Calculated results with some random noise added

approximate HSE06 gives substitutional aluminum neighboring an interstitial hydrogen atom in Si-I a binding energy (positive if they attract) (Fermi level at the valence band's top) of 0.8 eV.